Machine-learning estimates, not calculations

formula & symmetry & system & functional & remark & result \\
\hline
3C-CSi & - & complex formed by niobium at the silicon position and hafnium at the carbon position & ML-estimated HSE06 hybrid DFT & - & E$_b$ (positive means attraction) for neutral pair from neutral constituents 0.83 eV \\
diamond-cubic Ge & Fd-3m & vacancy of Ge next to interstitial Mn & estimated HSE06 hybrid DFT & shallow levels aren't counted & (-/2-) CTL above the VBM 0.66 eV \\
monoclinic HfO2 & P21/c & Lu on Hf's site next to Sn on Hf's site & ML-predicted HSE06 hybrid DFT & - & E$_b$ (positive means attraction) for Lu$_{\mathrm{Hf}}^{+}$ + Sn$_{\mathrm{Hf}}^{0}$ -> (Lu$_{\mathrm{Hf}}$–Sn$_{\mathrm{Hf}}$)$^{+}$ 0.16 eV \\
cadmium telluride CdTe & - & complex formed by zinc at the cadmium position and hafnium at the cadmium position & ML-estimated HSE06 hybrid DFT & - & E$_b$ (positive means attraction) for E$_F$ at the VBM 0.07 eV \\
α-Al2O3 & R-3c & vacancy of Al next to a vacancy of Al & ML-estimated HSE06 hybrid DFT & shallow levels aren't counted & (5-/6-) CTL above the VBM 2.99 eV \\
Si & - & complex formed by interstitial iron and a sulfur substitutional & ML-predicted HSE06 hybrid DFT & shallow levels aren't counted & donor ionization energy (+/0) 0.46 eV \\
α-quartz O$_2$Si & - & complex formed by interstitial carbon and a silicon-site vacancy & ML-HSE06 hybrid DFT & - & E$_b$ (positive means attraction) for V$_{\mathrm{Si}}^{3-}$ + C$_{\mathrm{i}}^{0}$ -> (V$_{\mathrm{Si}}$–C$_{\mathrm{i}}$)$^{3-}$ 3.98 eV \\
monoclinic Ga$_2$O$_3$ & - & complex formed by yttrium at the gallium position and tin at the gallium position & ML-HSE06 hybrid DFT & - & E$_b$ (positive means attraction) for neutral pair from neutral constituents -0.03 eV \\
TiO2 & P42/mnm & Al migration by the interstitial mechanism, rutile, charge +1 & ML-r2SCAN meta-GGA & - & migration barrier 1.13 eV \\
zinc blende BN & - & Cu$_{\mathrm{i}}$ diffusion, charge state +2 & ML-estimated HSE06 hybrid DFT & - & migration barrier 0.94 eV \\
cubic Sc2O3 & Ia-3 & Nb on Sc's site next to Sn on Sc's site & ML-predicted HSE06 hybrid DFT & shallow levels aren't counted & (2+/+) CTL above the VBM 3.87 eV \\
m-O$_2$Zr & - & complex formed by tantalum at the zirconium position and an oxygen-on-zirconium antisite & ML-predicted HSE06 hybrid DFT & - & E$_b$ (positive means attraction) for O$_{\mathrm{Zr}}^{4-}$ + Ta$_{\mathrm{Zr}}^{0}$ -> (O$_{\mathrm{Zr}}$–Ta$_{\mathrm{Zr}}$)$^{4-}$ 0.9 eV \\
rutile GeO2 & P42/mnm & Na on Ge's site next to interstitial Be & surrogate HSE06 hybrid DFT & - & E$_b$ (positive means attraction) for neutral pair from neutral constituents 8.02 eV \\
antiferrodistortive O$_3$SrTi & - & complex formed by phosphorus at the titanium position and iodine at the oxygen position & ML-HSE06 hybrid DFT & - & E$_b$ (positive means attraction) for I$_{\mathrm{O}}^{+}$ + P$_{\mathrm{Ti}}^{+}$ -> (I$_{\mathrm{O}}$–P$_{\mathrm{Ti}}$)$^{2+}$ 0.37 eV \\
gallium nitride GaN & - & complex formed by interstitial beryllium and a gallium-site vacancy & ML-predicted HSE06 hybrid DFT & - & E$_b$ (positive means attraction) for V$_{\mathrm{Ga}}^{2-}$ + Be$_{\mathrm{i}}^{2+}$ -> (V$_{\mathrm{Ga}}$–Be$_{\mathrm{i}}$)$^{0}$ 4.72 eV \\
zinc blende GeSi & - & complex formed by interstitial nickel and a germanium-site vacancy, ordered alloy & ML-estimated HSE06 hybrid DFT & - & E$_b$ (positive means attraction) for neutral pair from neutral constituents 1.54 eV \\
BeO & P63mc & vanadium migration by the interstitial mechanism, wurtzite, charge +1 & ML-predicted r2SCAN meta-GGA & - & migration barrier 1.59 eV \\
zinc-blende InP & F-43m & I on P's site next to a vacancy of In & ML-predicted HSE06 hybrid DFT & shallow levels aren't counted & (+/0) CTL above the VBM 0.19 eV \\
sinoite (N$_2$OSi$_2$) & - & complex formed by interstitial cobalt and yttrium at the silicon position & estimated HSE06 hybrid DFT & shallow levels aren't counted & (2+/+) CTL above the VBM 0.19 eV \\
gallium arsenide GaAs & - & complex formed by interstitial nitrogen and fluorine at the arsenic position & ML-predicted HSE06 hybrid DFT & - & E$_b$ (positive means attraction) for F$_{\mathrm{As}}^{2+}$ + N$_{\mathrm{i}}^{-}$ -> (F$_{\mathrm{As}}$–N$_{\mathrm{i}}$)$^{+}$ 2.27 eV \\
zinc blende AsB & - & diffusion of boron-site molybdenum via boron vacancies, charge state +1 & ML-predicted r2SCAN meta-GGA & - & migration barrier 3.88 eV \\
garnet Al$_5$O$_{12}$Y$_3$ & - & Mo$_{\mathrm{i}}$ diffusion, charge state +1 & estimated r2SCAN meta-GGA & - & migration barrier 1 eV \\
aluminum nitride AlN & - & diffusion of nitrogen-site selenium via nitrogen vacancies, charge state +2 & ML-estimated r2SCAN meta-GGA & - & migration barrier 4.82 eV \\
cubic CaF$_2$ & - & complex formed by interstitial nitrogen and gallium at the calcium position & ML-predicted HSE06 hybrid DFT & - & E$_b$ (positive means attraction) for neutral pair from neutral constituents 4.51 eV \\
Pt & - & He$_{\mathrm{i}}$ diffusion & estimated r2SCAN meta-GGA & - & migration barrier 0.55 eV \\
diamond-cubic C & - & diffusion of carbon-site lanthanum via carbon vacancies, charge state -2 & surrogate HSE06 hybrid DFT & - & migration barrier 8.8 eV \\
rhombohedral AlLaO$_3$ & - & complex formed by scandium at the aluminum position and copper at the aluminum position & surrogate HSE06 hybrid DFT & - & E$_b$ (positive means attraction) for Cu$_{\mathrm{Al}}^{2+}$ + Sc$_{\mathrm{Al}}^{0}$ -> (Cu$_{\mathrm{Al}}$–Sc$_{\mathrm{Al}}$)$^{2+}$ 0.14 eV \\
2H-WSe2 & P63/mmc & K on W's site next to interstitial Li & ML-HSE06 hybrid DFT & shallow levels aren't counted & (2-/3-) CTL above the VBM 1.12 eV \\
cubic In$_2$O$_3$ & - & complex formed by bromine at the oxygen position and bromine at the oxygen position & ML-estimated HSE06 hybrid DFT & shallow levels aren't counted & (4+/2+) CTL below the CBM 2.45 eV \\